Surrogate-model predictions

ML-predicted r2SCAN+rVV10 gives trigonal SiO2(01-11) covered by cubic FeCo(110) (remark: this method failed a lab check: work of separation) a work of separation of 2.02 J/m².
ML-predicted r2SCAN+rVV10 gives β-WP2(111) covered by hexagonal TaS2(0001) a work of separation of 1.07 J/m².
ML-predicted r2SCAN+rVV10 predicts that β-KBiS2(11-20) covered by orthorhombic FeSe2(001) has a work of separation of 0.5 J/m².
ML-predicted r2SCAN+rVV10 gives hexagonal Ti2GaC(0001) covered by rhombohedral Y2C(10-14) a work of separation of 2.68 J/m².
ML-predicted r2SCAN+rVV10 predicts that cubic BaMoO3(100) covered by cubic SrPd2(111) has a work of separation of 1.66 J/m².
ML-predicted r2SCAN+rVV10 gives orthorhombic BaGeO3(001) covered by hexagonal La10Si8O3(10-10) (remark: this method failed a lab check: work of separation) a work of separation of 1.34 J/m².
ML-predicted r2SCAN+rVV10 predicts that Pbcn W2C(111) on I4/mmm In(001) has a work of separation of 2.76 J/m².
ML-predicted r2SCAN+rVV10 predicts that cubic BeSe(110) covered by CdSb-type ZnAs(100) has a work of separation of 0.4 J/m².
ML-predicted r2SCAN+rVV10 gives tetragonal BiOCl(001) covered by tetragonal Bi2O2Se(112) a work of separation of 0.31 J/m².
ML-predicted r2SCAN+rVV10 predicts that rutile CoF2(101) covered by tetragonal ScPO4(110) has a work of separation of 1.08 J/m².
ML-predicted r2SCAN+rVV10 predicts that cubic CaF2(111) covered by monoclinic Nb2Se(001) (remark: this method failed a lab check: work of separation) has a work of separation of 0.57 J/m².
ML-predicted r2SCAN+rVV10 predicts that Pm-3n Nb3Sn(110) on P63/mcm Hf5Si3(10-10) has a work of separation of 5.27 J/m².
ML-predicted r2SCAN+rVV10 gives P63/mmc Nb4AlC3(0001) on P3121 GaPO4(0001) (remark: this method failed a lab check: work of separation) a work of separation of 2.85 J/m².
ML-predicted r2SCAN+rVV10 gives cubic Ge(110) covered by monoclinic Nb6C5(021) (remark: this method failed a lab check: work of separation) a work of separation of 2.15 J/m².
ML-predicted r2SCAN+rVV10 gives tetragonal GeO2(100) covered by β-MoTe2(001) (remark: this method failed a lab check: work of separation) a work of separation of 0.25 J/m².
ML-predicted r2SCAN+rVV10 predicts that cubic LaSb(100) covered by fcc Pd(110) has a work of separation of 2.75 J/m².
ML-predicted r2SCAN+rVV10 predicts that cubic Rb2O(111) covered by CsCl-type SmRh(111) (remark: this method failed a lab check: work of separation) has a work of separation of 1.52 J/m².
ML-predicted r2SCAN+rVV10 predicts that Pnma SrRuO3(010) on Fm-3m LiF(100) (remark: this method failed a lab check: work of separation) has a work of separation of 1.23 J/m².
ML-predicted r2SCAN+rVV10 predicts that Ta(110) on Ta2B(101) (CuAl2 structure) (remark: this method has passed no lab check, and failed one on pairs that react) has a work of separation of 4.79 J/m².
ML-predicted r2SCAN+rVV10 gives rhombohedral RbDyS2(10-14) covered by cubic LaPb3(110) (remark: this method failed a lab check: work of separation) a work of separation of 0.88 J/m².
ML-predicted r2SCAN+rVV10 predicts that Pm-3m NdZn(111) on Fm-3m BaF2(111) (remark: this method failed a lab check: work of separation) has a work of separation of 0.74 J/m².
ML-predicted r2SCAN+rVV10 predicts that tetragonal Li2CN2(101) covered by 4H-CdBr2(0001) has a work of separation of 0.27 J/m².
ML-predicted r2SCAN+rVV10 gives orthorhombic TaNi3(010) covered by rhombohedral Ni3C(11-23) a work of separation of 4.45 J/m².
ML-predicted r2SCAN+rVV10 gives a film of Sc(0001) on ZrO2(210) (polar orthorhombic hafnia type) (remark: this method failed a lab check: a work of adhesion's change between two substrates) a work of separation of 2.19 J/m².